Estimated by a model fitted to DFT

compound	space group	case	functional	remark	result
wurtzite GaN	-	In_Ga-Si_N complex	ML-HSE06	shallow levels aren't counted	+1/0 level, VBM-referenced 1.15 eV
silicon	-	Nb on Si's site next to interstitial Fe	ML-HSE06	shallow levels aren't counted	energy of the +1/0 transition below the conduction band bottom 0.25 eV
rhombohedral LaAlO3	-	interstitial Br atom carrying total charge -1	ML-HSE06	-	kinetic barrier to long-range diffusion 1.23 eV
Y3Al5O12	Ia-3d	interstitial Lu diffusion, garnet, charge +3	ML-estimated r2SCAN	-	migration barrier 1.33 eV
θ-Al2O3	-	Mg occupying one Al site as a nearest neighbour of the Co_i defect	estimated HSE06	-	binding energy (positive if they attract) (Fermi level at mid-gap) 0.82 eV
diamond	-	Fe atom at an interstitial site beside N in place of one C atom	ML-estimated HSE06	-	binding energy (positive if they attract) (N_C(0) + Fe_i(+1) → N_C–Fe_i(+1)) 2.27 eV
LiTaO3	-	Se substituting O and migrating via a O vacancy in the +2 charge state, rhombohedral	ML-r2SCAN	-	rate-limiting migration barrier 2.35 eV
rutile SnO2	P42/mnm	Ba_Sn-Te_O complex	surrogate HSE06	shallow levels aren't counted	E(0/-2) − E_VBM 2.21 eV
crystalline InGaZnO4, with Ga and Zn ordered in rows	-	S at an O site paired with a W_In substitution	estimated HSE06	-	neutral-state association energy 0.09 eV
beta-Ga2O3	C2/m	I on O's site next to Re on Ga's site	surrogate HSE06	-	pair binding energy at total charge +5 -1.7 eV
TiC	Fm-3m	Cr on C moving with a neighbouring V_C, rock-salt	ML-estimated r2SCAN	-	migration barrier 4.77 eV
w-AlN	-	C_N substitutional defect paired with an interstitial Mn atom at nearest-neighbour distance	estimated HSE06	-	charge-conserving binding energy for C_N(-1) + Mn_i(+1) → C_N–Mn_i(0) 1.51 eV
zinc-blende ZnTe	-	Br_Te-In_Zn pair	ML-predicted HSE06	-	pair binding energy (Br_Te(+1) + In_Zn(+1) → Br_Te–In_Zn(+2)) -0.24 eV
zircon, ZrSiO4	-	Ca on Zr's site next to Zn on Si's site	estimated HSE06	-	energy released by the reaction Ca_Zr(0) + Zn_Si(+1) → Ca_Zr–Zn_Si(+1) 0.74 eV
HfSiO4	I41/amd	B on Hf's site next to I on O's site	ML-HSE06	-	binding energy (positive if they attract) (Fermi level at the valence band's top) 2.89 eV
hexagonal La2O3	P-3m1	substitutional Re on the La sublattice paired with a H atom at an interstitial site	ML-predicted HSE06	-	charge-conserving binding energy for Re_La(+3) + H_i(+1) → Re_La–H_i(+4) 0.11 eV
monoclinic HfO2	-	Cd-on-Hf substitution and one Sr atom in place of a host Hf atom on neighbouring sites	ML-predicted HSE06	shallow levels aren't counted	0/-1 level relative to the VBM 0.96 eV
4H-SiC	-	Sc-on-C substitution immediately neighbouring the S_C substitutional defect	surrogate HSE06	-	binding energy for all-neutral constituents 1.83 eV
cuprite Cu2O	-	C_Cu-V_Cu complex	estimated HSE06	-	equilibrium binding energy at mid-gap 1.1 eV
GeO2	P3121	interstitial C diffusion, α-quartz, charge +4	estimated r2SCAN	-	migration enthalpy 1.31 eV
2H-WS2	P63/mmc	C interstitial adjacent to Ga occupying one W site	ML-HSE06	-	binding energy (positive if they attract) (between neutral defects) 3.12 eV
fluorite CaF2	-	Cu on Ca's site next to W on Ca's site	ML-predicted HSE06	shallow levels aren't counted	0/-1 charge-state transition energy above the VBM 6.94 eV
Hf0.5Zr0.5O2 in hafnia's polar orthorhombic form, with Hf and Zr in alternate (001) planes	-	substitutional C on the Hf sublattice next to a Na atom at an interstitial site	surrogate HSE06	-	binding energy evaluated at the host's own trapped hole's level 0.37 eV
zinc-blende BAs	-	Ta_int(0)	surrogate HSE06	-	activation energy for migration 2.04 eV
SiO2	P3221	migration of interstitial Ag, α-quartz, charge +2	ML-estimated r2SCAN	-	diffusion barrier 0.2 eV
beta-Si3N4	-	Si_N-Li_i pair	estimated HSE06	-	binding energy (positive if they attract) (Si_N(-1) + Li_i(-1) → Si_N–Li_i(-2)) 0.56 eV
zinc-blende GaAs	-	C on the As sublattice as a nearest neighbour of a single Co interstitial	ML-predicted HSE06	-	neutral complex dissociation energy 1.82 eV
anatase TiO2	-	single Cl interstitial as a nearest neighbour of the Hf_Ti substitutional defect	surrogate HSE06	-	binding energy (positive if they attract) (between neutral defects) 0.07 eV
bixbyite In2O3	-	Al_In substitution next to substitutional Mo on the In sublattice	surrogate HSE06	-	binding energy for E_F pinned at the host's own trapped hole's level -0.1 eV
CoSi2	Fm-3m	vacancy-mediated Br_Si (V_Si partner), fluorite-type	ML-estimated r2SCAN	-	hopping barrier for long-range diffusion 1.96 eV
Ge	Fd-3m	K hopping via vacancies, diamond-cubic, on Ge's site, paired with a vacancy of Ge, charge -2	ML-predicted HSE06	-	activation energy for migration 2.05 eV
SiGe, ordered as zinc blende (the real alloy is random)	-	complex of Co in place of one Ge atom and P substituting for Si	estimated HSE06	-	binding energy (positive if they attract) (Co_Ge(-1) + P_Si(+1) → Co_Ge–P_Si(0)) 0.8 eV